ML-r2SCAN gives lanthanum monotelluride in contact with boron arsenide (001) an interfacial energy of 0.12 J m⁻². ML-r2SCAN gives Nb3Os in contact with silicon(110) an interfacial energy of 0.30 J m⁻². ML-r2SCAN predicts that yttrium dodecaboride in contact with zinc oxide (0001) has an interfacial energy of -2.03 J m⁻². ML-r2SCAN predicts that iron in contact with AlGaN2(000-1) has an interfacial energy of 3.96 J m⁻². ML-r2SCAN predicts that Be5Au in contact with zinc sulfide (001) has an interfacial energy of 0.50 J m⁻². ML-r2SCAN predicts that Au5Sn on 4H-SiC(0001) has an interfacial energy of 1.18 J m⁻². ML-r2SCAN gives Nb3Ga on GaP(001) an interfacial energy of 0.28 J m⁻². ML-r2SCAN predicts that trimolybdenum silicide in contact with gallium nitride (000-1) has an interfacial energy of 1.76 J m⁻². ML-r2SCAN predicts that yttrium diboride in contact with β-Ga2O3(-201) has an interfacial energy of -3.45 J m⁻². ML-r2SCAN predicts that YNi in contact with aluminum phosphide (001) has an interfacial energy of -0.84 J m⁻². ML-r2SCAN gives Er3Si5 on ZnTe(001) an interfacial energy of 0.05 J m⁻². ML-r2SCAN predicts that ScNiSi in contact with AlGaN2(000-1) has an interfacial energy of 0.37 J m⁻².